Predictions of a model fitted to DFT for real and hypothetical materials (not simulated directly).

Task: estimate the ML model of the study of adsorption in HSE06 (starting from r2SCAN's structures) result for the (110) Co4Hf2PdPt surface (space group P-43n).
Answer: HSE06 adsorption energy of H -0.89 eV

Q: What does an ML model of the study of adsorption in HSE06 (starting from r2SCAN's structures) give for the (130) GeNZr3 surface (space group Cmcm)?
A: The HSE06 adsorption energy of H is -1.57 eV.

Task: estimate the ML-RPBE result for the (100) Pd2S3 surface (space group Pmmn).
Answer: RPBE ΔE_ads(*C) 4.46 eV

Task: estimate the ML-RPBE result for the (0001) FeGaMo surface (space group P3212).
Answer: RPBE ΔE_ads(*H) -0.45 eV

Task: estimate the ML model of the study of adsorption in HSE06 (starting from r2SCAN's structures) result for the (10-1) CoDy2Si2 surface (space group C2/m).
Answer: ΔE_ads(OH) at the HSE06 level -1.83 eV

Task: estimate the ML model of the study of adsorption in HSE06 (starting from r2SCAN's structures) result for the (311) B7Ir7ScTa7 surface (space group Pmma).
Answer: ΔE_ads(H2O) at the HSE06 level -1.09 eV

Task: estimate the ML-r²SCAN result for the (01-12) Fe3GePb surface (space group R-3m).
Answer: r²SCAN adsorption energy of H -0.62 eV

Q: What does ML-BEEF-vdW, on RPBE's structures give for the (112) surface of Ti5SnSi2 (space group I4/mcm)?
A: The H adsorption energy (BEEF-vdW) is -1.13 eV.

Task: estimate the ML-RPBE result for the (10-11) surface of GeSiTe3 (space group R-3).
Answer: RPBE ΔE_ads(*C) 4.04 eV

Task: estimate the ML-r²SCAN result for the (210) Ge4Nb5TaV3 surface (space group Pmma).
Answer: energy of adsorption of HCOO (r²SCAN meta-GGA) -3.48 eV

Task: estimate the ML-RPBE result for the (120) Fe2P surface (space group Pnma).
Answer: DFT-RPBE OH adsorption energy -0.38 eV

Q: What does an ML model of the study of adsorption in HSE06+D4 (starting from r2SCAN's structures) give for the (110) S4SnSr2 surface (space group Ama2)?
A: The energy of adsorption of NH3 from the D4-corrected HSE06 hybrid functional is -1.13 eV.

Task: estimate the ML-r²SCAN result for the (011) AuMg3Sn surface (space group Pmma).
Answer: energy of adsorption of CO (r²SCAN meta-GGA) -0.51 eV

Task: estimate the ML model of the study of adsorption in HSE06 (starting from r2SCAN's structures) result for the (110) BeGa4Hg2S9 surface (space group I-42m).
Answer: HSE06 adsorption energy of H 0.47 eV

Q: What does ML-RPBE give for the (110) Ga6NZr10 surface (space group I4/mcm)?
A: The RPBE ΔE_ads(*N) is -2.50 eV.

Task: estimate the ML model of the study of adsorption in HSE06 (starting from r2SCAN's structures) result for the (100) Ga2MgTe4 surface (space group Fd-3m).
Answer: HSE06 adsorption energy of N 1.79 eV